## cubic LiPd2Sn(111) surface (space group Fm-3m)
ML-DFT (r2SCAN) results
electron work function: 3.27 eV

## Ge0.21875Si0.78125/Si0.34375Ge0.625Sn0.03125 interface, strained to Si0.5Ge0.5 (001)
ML-HSE06+SOC results
remark: this method failed a lab check
band offset VBM(Si0.78125Ge0.21875) − VBM(Si0.34375Ge0.625Sn0.03125): -0.41 eV

## tetragonal AgNi14Sn (space group P4/mmm)
ML-DFT (r2SCAN) results
estimated band gap Eg: 0.00 eV

## single-layer GaSe/Hf (0001) interface
ML-r²SCAN+rVV10 with HSE06 band edges results
remark: this method failed a lab check
Ec − EF at the interface: 1.60 eV

## PtGe in contact with AlGaAs2 (001)
ML-DFT (r2SCAN) results
interfacial energy: 0.65 J/m2

## AuThRh2 (space group Fm-3m), (211) surface
ML-DFT (r2SCAN) results
r2SCAN-calculated adsorption energy E_ads for CH3: 0.36 eV

## rhombohedral Nb3N(10-11) surface (space group R-3c)
ML-DFT (r2SCAN) results
electron work function: 3.43 eV

## tetragonal La2FePdN (space group P4/mmm), single La ↔ N site swap, charge: 0
ML-DFT (r2SCAN) results
site-exchange energy for two neighboring atoms: 6.53 eV

## amorphous Si33.1Sc3.3O49N14.6
ML-DFT (r2SCAN) results
remark: a learned potential made the glass
estimated Eg (with band tails): 3.41 eV

## amorphous GaSiTeS (atomic ratio Ga:Si:Te:S = 6:21:23:50)
ML-r²SCAN+D3 results
remark: a learned potential made the glass
ΔE_form: -0.42 eV atom⁻¹

## AlAs0.4375P0.5625/Al0.875Ga0.125As0.875Sb0.125 on GaAs(001)
ML-HSE06+SOC results
remark: this method failed a lab check
band offset VBM(AlAs0.4375P0.5625) − VBM(Al0.875Ga0.125As0.875Sb0.125): -0.56 eV

## cubic PbNpBr6 (space group P213)
ML-r²SCAN+rVV10 results
electron band mass: 20.5 mₑ

## orthorhombic BiInS3 (space group Pnma), P replacing S, optimal growth conditions for forming the defect
ML-r²SCAN+rVV10 with HSE06 band edges results
remark: further charges may be stable
defect formation enthalpy with the Fermi energy at midgap: 1.12 eV

## triclinic CsMgF3 (space group P1)
ML-DFT (r2SCAN) results
εs: 6.9

## single-layer MoTe2/Tl (10-10) interface
ML-r²SCAN+rVV10 with HSE06 band edges results
remark: this method failed a lab check
Ec − EF at the interface: 0.37 eV

## tetragonal Mg2PdIn2 (space group I41/amd)
ML-DFT (r2SCAN) results
estimated band gap Eg: 0.00 eV

## In0.625Ga0.375As0.6875P0.3125/MgSe0.5625S0.4375 interface, strained to GaAs0.4375Sb0.5625 (110)
ML-HSE06+SOC results
remark: this method failed a lab check
band offset CBM(MgS0.4375Se0.5625) − CBM(In0.625Ga0.375As0.6875P0.3125): 0.98 eV

## monoclinic Mn2ZrSe4 (space group Cm)
ML-r²SCAN+U results
electron band mass: 0.62 mₑ

## orthorhombic Cu2ZnGe2(111) surface (space group Cmmm)
ML-DFT (r2SCAN) results
electron work function: 4.48 eV

## BaSi2O5 (100)/CdAs2 (100) interface
ML-r²SCAN+rVV10 with HSE06 band edges results
band offset VBM(BaSi2O5) − VBM(CdAs2): -3.36 eV

## orthorhombic Cs2ZnBr4 (space group Pnma)
ML-r²SCAN+rVV10 results
electron band mass: 0.38 mₑ

## monoclinic Ra2AmNbO6 (space group C2/c)
ML-DFT (r2SCAN) results
modulus of elasticity in shear: 58 GPa

## Li2ZrF6 (10-11) deposited on BiTaO4 (110)
ML-r²SCAN+rVV10 results
remark: this method failed a lab check
work of separation per unit area: 0.77 J/m2

## triclinic Li3Sc2GaCo12S8O16 (space group P-1)
ML-DFT (r2SCAN) results
clamped-ion dielectric permittivity ε(∞): 8.3

## film of Re3Pt on SiO2
ML-DFT (r2SCAN) results
remark: a learned potential made the glass
unrelaxed work of separation: 0.85 J/m2

## amorphous GaAgTeSe (atomic ratio Ga:Ag:Te:Se = 8:5:17:70)
ML-r²SCAN+rVV10 results
remark: a learned potential made the glass
per-atom formation energy: -0.04 eV atom⁻¹

## rhombohedral NiPb(BO3)2 (space group R-3), at T = 300 K
ML-DFT (r2SCAN) results
kL (no isotope scattering): 11.2 W/(m K)

## hexagonal SrIr5 (space group P6/mmm)
ML-DFT (r2SCAN) results
bulk modulus: 221 GPa

## orthorhombic Pb3O4(010) surface (space group Pbam), from the bulk band edges
ML-hybrid DFT (HSE06) results
ionization potential: 5.35 eV

## trigonal Ag3Zn7Ga (space group P3m1)
ML-DFT (r2SCAN) results
free-carrier plasma frequency: 6.46 eV

## Ga0.0625Al0.9375As/AlP0.25As0.75 interface, strained to GaAs (001)
ML-HSE06+SOC results
remark: this method failed a lab check
band offset VBM(Al0.9375Ga0.0625As) − VBM(AlAs0.75P0.25): 0.13 eV

## monoclinic K2Au2AsO6 (space group Cm)
ML-DFT (r2SCAN) results
bulk modulus: 36.3 GPa